The following values are all machine-learning estimates of the named functional's results, rather than calculations or measurements. Some random noise has been added.

We consider a complex of one vacancy and two S and two Ga on adjoining lattice sites in diamond cubic Si (Fd$\bar{3}$m), for which the ML-estimated HSE06 vacancy-dopant cluster binding energy (amount by which the neutral cluster lies below all its isolated neutral parts) is 7.8 eV.
In ML-estimated HSE06, the incremental interstitial binding energy associated with an extra Pt atom between lattice sites attached to a vacancy whose nearest neighbours include one Sb in α-germanium (remark: all defects neutral) is about 3.6 eV.
With the ML-estimated HSE06 functional, the attachment energy (one extra neutral interstitial joining a neutral cluster, positive if bound) for the complex formed when the Nb interstitial joins a vacancy whose nearest neighbours include two Sb in diamond cubic Si (Fd-3m) works out to 2.3 eV.
For a monovacancy with one P substituted in its first shell in germanium (Ge) with one Co atom in an interstitial position attached, the ML-estimated HSE06 interstitial trapping energy (energy before capture minus energy after, neutral charge states throughout) is 3.8 eV.
